Learned estimates of DFT results.

When La0.5Y0.5LuO3/Sr0.5Pb0.5ZrO3, (001) orientation, at the in-plane lattice constant of SrZr0.5Ti0.5O3 is calculated with an ML model of a dielectric-dependent hybrid with spin–orbit coupling (remark: this method failed a lab check), the valence band offset (La0.5Y0.5LuO3 relative to Sr0.5Pb0.5ZrO3) is -0.35 eV.
When Pnma Sb2Se3(100) on P4/nmm LaSF(001) is calculated with ML-r2SCAN+rVV10 with HSE06 band edges, the valence band offset (Sb2Se3 relative to LaSF) is 1.12 eV.
When Na5Gd4Si4O16F (P-1) is calculated with ML-DFT-r2SCAN, the ΔE_f is -3.16 eV per atom.
When the tetragonal ZrO2(101)/trigonal La2O2S(01-11) heterointerface is calculated with ML-r2SCAN+rVV10 with HSE06 band edges, the valence band offset (ZrO2 relative to La2O2S) is -1.41 eV.
When Zr2Co4AlSn3 (P-4m2) is calculated with ML-DFT-r2SCAN, the unscreened plasma frequency is 2.13 eV.
We ran ML-r2SCAN+rVV10 on the trigonal V6C5(0001)/cubic NaF(100) interface (remark: this method failed a lab check) and found that its work of separation is 0.44 J/m2.
We ran ML-r2SCAN+rVV10 on the L12 CuAu3(111)/tetragonal SrMoO4(001) interface (remark: this method failed a lab check) and found that its work of separation is 0.55 J/m2.
When a Bi dopant on a Se site (BiSe) in InSiSe3 (P-31m) (in the growth limit that most favours this defect) is calculated with ML-r2SCAN+rVV10 with HSE06 band edges (remark: further charges may be stable), the midgap formation energy is 1.42 eV.
When a Fe dopant on a Zn site (FeZn) in ZnGa2SiAs4 (I-42m) is calculated with ML-r2SCAN with HSE06 band edges (remark: further charges may be stable), the ε(0/+) − E_v is 0.16 eV.
When YCrS3(100) (Pnma) (from the bulk band edges) is calculated with ML-DFT-r2SCAN, the ionisation energy is 5.99 eV.
We ran ML-r2SCAN with HSE06 band edges on Sc5Si3 on top of c-BN(001) (remark: this method failed a lab check) and found that its n-type SBH is 3.20 eV.
When Ca3Cu2ReBiBr9 (P1) is calculated with ML-r2SCAN+rVV10, the predicted band-gap energy is 1.20 eV.